compound & space group & theory & maximum piezoelectric strain constant in shear [pC/N] \\
\hline
hexagonal Na$_{2}$ReH$_{9}$ & P$\bar{6}$2m & ML-r2SCAN & 14.0 \\
rhombohedral MgMnSc$_{2}$O$_{6}$ & R3 & ML-r2SCAN+U and HSE06 & 3.6 \\
TlV12Ga6Co3S26 & Cm & ML-r2SCAN & 5.7 \\
tetragonal ordered Hf$_{0.5}$Ti$_{0.5}$O$_{2}$ & I4$_{1}$md & ML-r2SCAN & 2.56 \\